Machine-learning estimates for possibly hypothetical materials (not simulated directly):

ML-r2SCAN predicts that amorphous Fe48Co39B13 (remark: a learned potential made the glass) has a formation energy of 0.04 eV/atom.
ML-r²SCAN+rVV10 gives a-Si₂₄Ga₂₂Te₅₄ (remark: a learned potential made the glass) a formation energy of -0.10 eV/atom.
ML-r²SCAN+rVV10 predicts that amorphous 51.6HfO₂-23.7CaO-17.2SnO₂-7.5Ga₂O₃ (mol%) (remark: a learned potential made the glass) has a formation energy of -3.09 eV/atom.
ML-r2SCAN gives amorphous Ti75P11Hf9Zr5 (remark: a learned potential made the glass) a formation energy of -0.22 eV/atom.
ML-r2SCAN gives Co₅₄Fe₃₈B₈ metallic glass (remark: a learned potential made the glass) a formation energy of 0.05 eV/atom.
ML-r²SCAN+rVV10 gives amorphous 84.4ZrO₂-15.6Nb₂O₅ (mol%) (remark: a learned potential made the glass) a formation energy of -3.42 eV/atom.
ML-r²SCAN+rVV10 gives amorphous 67.5SiO₂-19.2Y₂O₃-13.2Al₂O₃ (mol%) (remark: a learned potential made the glass) a formation energy of -3.28 eV/atom.
ML-r2SCAN gives Mo₅₈Fe₃₆Si₆ metallic glass (remark: a learned potential made the glass) a formation energy of 0.24 eV/atom.